Machine-learning estimates, not calculations

Q: What does estimated HSE06 give for a nearest-neighbor Se<sub>C</sub>–H<sub>i</sub> pair in cubic diamond (C) (remark: shallow levels aren't counted)?
A: The acceptor ionization energy (0/-) is 5.06 eV.

Q: What does ML-HSE06 give for a nearest-neighbor W<sub>Ga</sub>–Va<sub>Ga</sub> pair in zinc-blende AsGa (remark: shallow levels aren't counted)?
A: The (+/0) donor level above the valence band is 0.23 eV.

Q: What does estimated HSE06 give for As on S's site next to N on S's site in 2H-WS2 (P63/mmc)?
A: The pair binding energy (As<sub>S</sub><sup>0</sup> + N<sub>S</sub><sup>-</sup> -> (As<sub>S</sub>-N<sub>S</sub>)<sup>-</sup>, energy cost of separating the pair) is 0.18 eV.

Q: What does ML-HSE06 give for a nearest-neighbor In<sub>Si</sub>–Te<sub>O</sub> pair in sinoite (N<sub>2</sub>OSi<sub>2</sub>)?
A: The pair binding energy (In<sub>Si</sub><sup>-</sup> + Te<sub>O</sub><sup>0</sup> -> (In<sub>Si</sub>-Te<sub>O</sub>)<sup>-</sup>, energy cost of separating the pair) is 0.27 eV.

Task: estimate the ML-estimated HSE06 result for a nearest-neighbor Al<sub>Ga</sub>–Ni<sub>i</sub> pair in monoclinic Ga<sub>2</sub>O<sub>3</sub>.
Answer: pair binding energy (Fermi energy at the conduction band edge, energy cost of separating the pair) 0.05 eV

Task: estimate the ML-predicted HSE06 result for a nearest-neighbor P<sub>O</sub>–Zr<sub>In</sub> pair in bixbyite In<sub>2</sub>O<sub>3</sub>.
Answer: pair binding energy (P<sub>O</sub><sup>-</sup> + Zr<sub>In</sub><sup>+</sup> -> (P<sub>O</sub>-Zr<sub>In</sub>)<sup>0</sup>, energy cost of separating the pair) 0.31 eV

Q: What does surrogate HSE06 give for a nearest-neighbor O<sub>Ti</sub>–Zn<sub>Ti</sub> pair in anatase O<sub>2</sub>Ti (#141)?
A: The pair binding energy (O<sub>Ti</sub><sup>2+</sup> + Zn<sub>Ti</sub><sup>2-</sup> -> (O<sub>Ti</sub>-Zn<sub>Ti</sub>)<sup>0</sup>, energy cost of separating the pair) is 0.99 eV.

Q: What does estimated HSE06 give for a nearest-neighbor Co<sub>i</sub>–H<sub>i</sub> pair in 2H-Se<sub>2</sub>W (#194)?
A: The pair binding energy (Fermi energy at the conduction band edge, energy cost of separating the pair) is 0.53 eV.

Task: estimate the ML-predicted HSE06 result for a nearest-neighbor Al<sub>Hf</sub>–Na<sub>i</sub> pair in monoclinic HfO<sub>2</sub>.
Answer: pair binding energy (Al<sub>Hf</sub><sup>-</sup> + Na<sub>i</sub><sup>+</sup> -> (Al<sub>Hf</sub>-Na<sub>i</sub>)<sup>0</sup>, energy cost of separating the pair) 1.06 eV

Q: What does estimated HSE06 give for a defect pair of vanadium on the Si site and Be in an interstitial position in 4H-CSi?
A: The pair binding energy (Fermi energy at mid-gap, energy cost of separating the pair) is 1.71 eV.

Q: What does estimated HSE06 give for a nearest-neighbor Al<sub>La</sub>–Mo<sub>La</sub> pair in A-type La<sub>2</sub>O<sub>3</sub> (remark: shallow levels aren't counted)?
A: The (2-/3-) triple acceptor level above the valence band is 4.79 eV.

Task: estimate the ML-HSE06 result for a nearest-neighbor B<sub>Si</sub>–Li<sub>i</sub> pair in diamond cubic Si.
Answer: pair binding energy (neutral defects, energy cost of separating the pair) 1.48 eV

Q: What does ML-estimated HSE06 give for a nearest-neighbor Ga<sub>O</sub>–Sn<sub>Zn</sub> pair in wurtzite OZn?
A: The pair binding energy (Ga<sub>O</sub><sup>+</sup> + Sn<sub>Zn</sub><sup>2+</sup> -> (Ga<sub>O</sub>-Sn<sub>Zn</sub>)<sup>3+</sup>, energy cost of separating the pair) is -0.33 eV.

Task: estimate the ML-predicted HSE06 result for Ca on Mo's site next to O on S's site in 2H-MoS2 (P63/mmc).
Answer: pair binding energy (Fermi energy at the conduction band edge, energy cost of separating the pair) 0.76 eV

Q: What does estimated HSE06 give for a nearest-neighbor F<sub>i</sub>–Mn<sub>i</sub> pair in monoclinic O<sub>2</sub>Zr?
A: The pair binding energy (neutral defects, energy cost of separating the pair) is 2.72 eV.

Q: What does ML-predicted HSE06 give for C on Zr's site next to P on Si's site in ZrSiO4 (I41/amd)?
A: The pair binding energy (Fermi energy at mid-gap, energy cost of separating the pair) is 0.68 eV.